| Compound | Functional | Φ$_{Bn}$ [eV] |
|---|---|---|
| cadmium(0001) on top of fluorite-structured strontium fluoride (110) | ML-r2SCAN+rVV10 with HSE06 band edges | 3.7 |